Estimated by a model fitted to DFT

ML-r²SCAN+rVV10 gives hexagonal GaN(10-10) with a trigonal SrSb2O6(11-20) overlayer a work of separation of 2.18 J/m².